Machine-learning estimates for real and hypothetical materials:

Within ML-r2SCAN+U, orthorhombic Ac2AlFe7In2O18 in Cmmm is found to have an electron effective mass of 4.4 electron masses.
Ba3NiRuIO9 in P-3m1 was studied in ML-r2SCAN+U, where its electron effective mass equals 7.1 electron masses.